Machine-learning estimates, not calculations

Im-3m Mo(110) on Fm-3m Na2Se(111) by ML-predicted r²SCAN+rVV10 (remark: this method failed a lab check: work of separation) → work of separation 0.63 J/m²
Lu2WO6(101) with a LaZn(110) overlayer by ML-predicted r²SCAN+rVV10 (remark: this method failed a lab check: work of separation) → work of separation 1.7 J/m²
Cr(110) with a PdCu3(110) overlayer by ML-predicted r²SCAN+rVV10 → work of separation 3.83 J/m²
YRh2(111) with a ZrB12(111) overlayer by ML-predicted r²SCAN+rVV10 → work of separation 5.56 J/m²
Im-3m Li(110) on Fm-3m SrS(100) by ML-predicted r²SCAN+rVV10 (remark: this method failed a lab check: work of separation) → work of separation 0.49 J/m²
RbErS2(0001) with a GaP(111)B overlayer by ML-predicted r²SCAN+rVV10 → work of separation 0.58 J/m²
Pm-3m CoGa(110) on I4/mmm K2MgH4(001) by ML-predicted r²SCAN+rVV10 (remark: this method failed a lab check: work of separation) → work of separation 0.53 J/m²
Ni2In3(0001) with a Ni3B(010) overlayer by ML-predicted r²SCAN+rVV10 → work of separation 3.24 J/m²
Ba2OTe(001) with a PdHg(101) overlayer by ML-predicted r²SCAN+rVV10 (remark: this method failed a lab check: work of separation) → work of separation 0.73 J/m²
ZrSiO4(110) with a Zr5Te4(110) overlayer by ML-predicted r²SCAN+rVV10 (remark: this method failed a lab check: work of separation) → work of separation 0.72 J/m²
SnO2(100) with a TaB2(10-12) overlayer by ML-predicted r²SCAN+rVV10 (remark: this method failed a lab check: work of separation) → work of separation 3.05 J/m²
Zr3O(0001) with a VNi3(112) overlayer by ML-predicted r²SCAN+rVV10 → work of separation 4.76 J/m²